Predictions of a model fitted to DFT (not first-principles results).

* Al2 As4 Mg1 Sn1 (I$\bar{4}$): ML-hybrid DFT (HSE06) predicted E$_{gap}$ 1.73 eV
* Al2 Mg1 Te4 (I$\bar{4}$), aluminum–magnesium anti-site defect pair, charge: 0: ML-r2SCAN+rVV10 formation energy of a close antisite pair 0.47 eV
* La3 P1 Se2 (Immm): ML-hybrid DFT (HSE06) predicted E$_{gap}$ 0.00 eV
* B4 V1 Y1 (P6/mmm), (10$\bar{1}$0) slab: ML-DFT (r2SCAN) work function Φ 3.24 eV
* Bi2 O5 Ti1 (Cmc2$_1$), (110) slab: ML-DFT (r2SCAN) E$_{vac}$ − E$_{VBM}$ 5.71 eV
* amorphous Si82Al10Se8 oxide: ML-r2SCAN+rVV10 (remark: a learned potential made the glass) formation energy E$_f$ -2.87 eV atom⁻¹
* B1 Li3 S3 (Pnma): ML-hybrid DFT (HSE06) predicted E$_{gap}$ 4.16 eV
* As2 Sr2 Zn1 (Ibam), interstitial As ($\mathrm{As_{i}}$) diffusion, path: the easiest: ML-r2SCAN+rVV10 on a learned potential's paths barrier height for migration 0.55 eV